Ta4RhTi [P4/mcc] / ML-DFT (r2SCAN) / cohesive energy: 7.24 eV/atom
BaY₂N₃ [Immm] / ML-DFT (r2SCAN) / interband ε2 at 1 eV: 5.7
copper(110) grown on InGaO₃(0001) / ML-r2SCAN+rVV10 / interface dipole: -0.15 eV
amorphous La86Ni14 oxynitride with 50% N / ML-r2SCAN with HSE06's shift (remark: a learned potential made the glass; this method failed a lab check) / optical constant n at 633 nm: 2.449
Cs₁₄Mn₇Sb₇Te₂As [P-3m1] / ML-r2SCAN+rVV10 / VB1–VB2 splitting in the spin channel of the VBM: 0.004 eV
Tl2SiO5 [C2/c] / ML-r2SCAN shifted to the HSE06 gap / theoretical maximum power conversion efficiency of a 0.5 μm thick solar cell from direct absorption: 11.9 %
KPaP2 [R-3m] / ML-r2SCAN+rVV10 / effective hole mass parallel to the ab plane: 1.38 m₀
C₁₂H₁₄MgCl₄Se₂ [P2₁/c] / ML-r2SCAN+rVV10 / volumetric mass density: 1.92 g/cm3
CsCu₃TiSe₄ [P2₁/m] / ML-r2SCAN+rVV10 / Poisson ratio: 0.281
La₂NiIr₃Sb₄ [P-4m2] / ML-DFT (r2SCAN) / minimum plasma frequency: 2.54 eV
Na₂Se₂O₇F₂ [P-1], (010)-oriented surface / ML-r2SCAN+U+rVV10 / tensile surface stress τ averaged over in-plane directions: 0.10 N/m
Sr₆In₃NiAs₉Au₃ [R3m] / ML-r2SCAN+rVV10 / cohesive energy: 3.72 eV/atom
TiTaNb₃ [C2/m] / ML-DFT (r2SCAN) / plasmonic quality factor −ε1/ε2 at 633 nm: 0.37
BST50(100) [perovskite (110)]/yttrium borate (100) junction / ML-r2SCAN+rVV10 with HSE06 band edges / band offset CBM(BaSrTi₂O₆) − CBM(YBO₃): -3.37 eV
Cs₂NbOCl₅ [I4mm] / ML-r2SCAN+rVV10 / mn* parallel to the (001) plane: 1.92 m₀
Sc₂NiPt [Fm-3m] / ML-DFT (r2SCAN) / interband ε2 at 5 eV: 13.2